Rough figures, taken from calculations and perturbed at random

Task: estimate the approximate HSE06 result for B on C's site next to N on C's site in diamond.
Answer: pair binding energy for a Fermi level at mid-gap 2.54 eV

Task: estimate the approximate HSE06 result for a complex of substitutional fluorine on the oxygen sublattice and nitrogen in place of one oxygen atom in bixbyite Sc2O3.
Answer: binding energy when E_F lies at the conduction band's bottom -0.14 eV

Q: What does approximate r2SCAN give for Li_int carrying total charge +1 in zinc-blende GaSb?
A: The migration barrier (in all three dimensions) is 0.27 eV.

Task: estimate the approximate HSE06 result for Ge on Si's site next to S on O's site in quartz (SiO2) [P3221] (remark: the host may rearrange around Ge_Si–S_O(-2)).
Answer: energy released by the reaction Ge_Si(-1) + S_O(0) + e⁻ → Ge_Si–S_O(-2) 2.16 eV